| compound | space group | functional | predicted band gap [eV] |
|---|---|---|---|
| AuRh2Ca3 | P4/mmm, tetragonal | ML-r²SCAN+rVV10 | 0.0 |